Properties predicted by machine learning

crystal & symmetry & case & theory & remark & result \\
\hline
a-Ge$_{30}$Sb$_{36}$Te$_{21}$Se$_{13}$ & - & - & ML-r2SCAN+rVV10 & a learned potential made the glass & density 5.61 g/cm³ \\
monoclinic Ta$_4$AlB$_3$ & C2/m, monoclinic & - & ML-r2SCAN & - & average linear thermal expansion coefficient at 300 K 5.7 10⁻⁶/K \\
In0.8125Ga0.1875As0.5625P0.4375/In0.5Al0.5As on GaP0.3125Sb0.6875(001) & - & - & ML-HSE06 + SOC & this method failed a lab check & conduction band offset ΔE$_c$ (positive if lower in the first layer) 0.45 eV \\
AgMo$_6$Se$_8$ Chevrel phase(01-12) & - & - & ML-r2SCAN & - & work function 5.32 eV \\
tetragonal Y$_6$Mg$_2$GeSe$_9$ & I4/mmm, tetragonal & - & ML-r2SCAN+rVV10 & - & shear elastic modulus 42.0 GPa \\
monoclinic NbS$_4$(001) & C2/m, monoclinic & from the bulk band edges & ML-r2SCAN+rVV10 & - & ionization potential (IP) 4.74 eV \\
monoclinic Rb$_3$LaGa$_9$SBr$_{25}$ & P2$_1$/c, monoclinic & - & ML-r2SCAN+rVV10 and HSE06 & - & ε(0) 7.1 \\
amorphous Si83P12Sr5 oxide & - & - & ML-r2SCAN+rVV10 & a learned potential made the glass & E-modulus 62 GPa \\
monoclinic K$_4$LiMn$_8$O$_{17}$ & Cc, monoclinic & - & ML-PBEsol+U & without LO-TO splitting & highest phonon wavenumber at q = 0 (without LO–TO splitting) 736 cm-1 \\
a-Ge$_{15}$As$_{20}$S$_{65}$ & - & - & ML-r2SCAN+D3 & a learned potential made the glass & energy of formation -0.16 eV atom⁻¹ \\
orthorhombic CuGeAsS & I2$_1$2$_1$2$_1$, orthorhombic & Ge–Cu antisite pair, charge: 0 & ML-r2SCAN+rVV10 & - & ΔE for site exchange of a nearby atom pair 1.47 eV \\
CaGa17Sn8SbO36 & P-1 & - & ML-r2SCAN & - & shear elastic modulus 29.3 GPa \\